Formula	Symmetry	Case	Functional	Remark	Result
SrCdSnSe4	No. 40	-	ML-HSE06	-	estimated Eg (with SOC) 2.40 eV
CdZnAsBr	No. 160	-	ML-r2SCAN+rVV10	-	electron effective mass along c 0.131 m_0
C4H6N2O4	No. 2	absolute temperature 300 K	ML-r²SCAN	-	median phonon scattering time for heat-carrying modes 2.59 ps
GeSi2O6	No. 15	nitrogen incorporated on the oxygen sublattice, Δμ at the growth limit of lowest defect ΔHf	ML-r2SCAN with HSE06 band edges	further charges may be stable	energy of formation for net charge +1 with the electron chemical potential at the VBM 2.03 eV